Surrogate-model predictions

ML-predicted r2SCAN+rVV10 predicts that Pm-3m ScRh3(110) on Fm-3m K2O(110) (remark: this method failed a lab check: work of separation) has an ideal work of separation of 1.34 J m-2. ML-predicted r2SCAN+rVV10 predicts that a P63/mmc NiAs (10-10)/I-42d AgGaSe2 (101) stack (remark: this method failed a lab check: work of separation) has an ideal work of separation of 0.64 J m-2. ML-predicted r2SCAN+rVV10 gives Fd-3m YPt2(111) on R-3m Bi(01-12) an ideal work of separation of 2.06 J m-2. ML-predicted r2SCAN+rVV10 gives Pm-3m TaIr3(100) on I4/mcm SrS2(112) (remark: this method failed a lab check: work of separation) an ideal work of separation of 2.54 J m-2.